# Surrogate-model predictions for real and hypothetical materials

MnIr6Pd [#123] by ML-r2SCAN → lowest plasmon frequency 17 eV
o-ScRuSi by ML-r2SCAN (remark: probably metallic, and in good metals electrons carry most of the heat) → κ_min 1.1 W m⁻¹ K⁻¹
Nb4Al2C [#227] by ML-r2SCAN → V/N 16 Å³ per atom
TlLiNpSe3 [#63] by ML-r2SCAN+rVV10 shifted to the HSE06 gap → η_max of an ideal 0.5 μm thick solar cell (direct transitions only) 21 %